# Machine-learning estimates for real and hypothetical materials

At the ML-r2SCAN+rVV10 level, Ta0.57La0.38Zr0.05O2.095 glass (remark: a learned potential made the glass) shows a density of 7.3 g/cm³.